None of the values below was calculated or measured; each is a machine-learned estimate of what the named method would yield. Some random noise has been added.

For the interfacial segregation energy (energy at the preferred interface site, taking the semiconductor interior as zero) for the VIr (relaxed from COD 2310206)/Si (001) heterointerface hosting one Sb atom in place of a host Si atom (remark: an idealized interface), the ML-estimated r2SCAN value is -0.7 eV.
Note on the O interstitial placed at the Nb3Ge-on-Ge (111) interface (remark: an idealized interface): interface segregation energy (referenced to the dopant inside the semiconductor, negative if the best interface site attracts it) with ML-estimated r2SCAN is -1.23 eV.
Turning to the Al_Si substitutional defect placed at the Pt2Ge-on-Si (111) interface (remark: an idealized interface), the ML-estimated r2SCAN dopant segregation energy (best interface site relative to the semiconductor interior, negative if the interface is preferred) amounts to -1.5 eV.
When interstitial Ru at the Si (110) face beneath a layer of TiN (rock salt) (remark: an idealized interface) is treated with ML-estimated r2SCAN, the segregation energy is about -3.0 eV.
Evaluating the bulk-to-interface transfer energy (dopant energy at the best interface site minus that in the semiconductor) for interstitial Fe at the interface that Si (111) forms with TiGe2 (remark: an idealized interface) with ML-estimated r2SCAN gives about -2.04 eV.
Turning to In substituting for Si at the interface that SiGe (001) forms with HfSi (FeB type) (remark: an idealized interface), the ML-estimated r2SCAN interfacial dopant segregation energy amounts to -0.38 eV.
[ML-estimated r2SCAN] The segregation energy (dopant energy at the best interface site minus that inside the semiconductor) for a substitutional Bi atom where Pt3Pb meets Si (001) (remark: an idealized interface) is about -0.94 eV.
Within the ML-estimated r2SCAN approximation, the segregation energy (energy change on moving the dopant from inside the semiconductor to its most stable interface site) for substitutional Ge on the Si site at the junction of Cu and Si (110) (remark: an idealized interface) takes the value 0.3 eV.
The ML-estimated r2SCAN number for the segregation energy per atom (most stable interface position minus a position inside the semiconductor) of an extra vanadium atom between lattice sites at the interface that SiGe (001) forms with Ca5Ge3 (relaxed from COD 1525750) (remark: an idealized interface) is about -0.95 eV.
The value we adopt for the ML-estimated r2SCAN dopant segregation energy (best interface site relative to the semiconductor interior, negative if the interface is preferred) of Sn on the Si sublattice at the interface between Rh2Ge (Co2Si type) and SiGe (001) (remark: an idealized interface) is about -0.4 eV.
The ML-estimated r2SCAN number for the interfacial dopant segregation energy of the La (fcc)/Si (110) heterointerface hosting the Pd_i defect (remark: an idealized interface) is about -2.49 eV.
Property: best-site segregation energy (interface minus semiconductor interior); system: the N-on-Si substitution at the interface of Si (111) with an overlayer of Cr (remark: an idealized interface); ML-estimated r2SCAN value: about -1.8 eV.
The segregation energy per dopant atom for the Se_Si substitutional defect at the interface of Si (001) with an overlayer of Ni3Ge (remark: an idealized interface), according to ML-estimated r2SCAN, is -1.4 eV.
Based on ML-estimated r2SCAN, the interfacial segregation energy (energy at the preferred interface site, taking the semiconductor interior as zero) for the Cu_i defect in the interfacial region of Mo3Si/Ge (001) (remark: an idealized interface) is estimated at about -1.78 eV.
The ML-estimated r2SCAN prediction for the segregation energy (energy change on moving the dopant from inside the semiconductor to its most stable interface site) of a substitutional Sb atom placed at the NiP-on-Si (110) interface (remark: an idealized interface) is -0.9 eV.
For a single Mn interstitial at the PdGe/Ge (001) interface (remark: an idealized interface), the ML-estimated r2SCAN segregation energy (dopant energy at the best interface site minus that inside the semiconductor) is -2.2 eV.
For O at an interstitial site at the Pd/Si (110) interface (remark: an idealized interface), the segregation energy (minimum dopant energy over interface sites minus its energy within the semiconductor) at the ML-estimated r2SCAN level of theory is -0.1 eV.
